ML-r²SCAN+rVV10 gives Sc2TeO2 in Immm an estimated gap slope with log volume of 0.17 eV.
ML-r²SCAN shifted to the HSE06 gap predicts that CaAgSb in Pnma has a refractive index at 589 nm of 4.67.
ML-r²SCAN predicts that Ca<sub>6</sub>ZnGa<sub>3</sub>B<sub>2</sub> in I4/mcm, tetragonal (remark: probably metallic, and in good metals electrons carry most of the heat) has a minimum lattice thermal conductivity of 0.732 W/(m K).
ML-r²SCAN gives Sc<sub>2</sub>MgGa<sub>3</sub> in Fmmm, orthorhombic a density of 4.83 g/cm³.
ML-r²SCAN gives BaH<sub>2</sub> (barium dihydride) in Pnma, orthorhombic (at T = 300 K) an isochoric heat capacity of 1.37 MJ/(m³ K).
ML-r²SCAN predicts that Hg<sub>2</sub>ZnTe<sub>3</sub> in Cmc2<sub>1</sub>, orthorhombic (at T = 300 K) has a median lifetime (heat carriers) of 19.7 ps.
ML-r²SCAN gives Nb<sub>6</sub>H<sub>5</sub> in P3<sub>1</sub>12, trigonal a Young's modulus of 186 GPa.
ML-r²SCAN gives Nb<sub>6</sub>C<sub>2</sub>N in P-31m, trigonal a highest plasma frequency of 3.73 eV.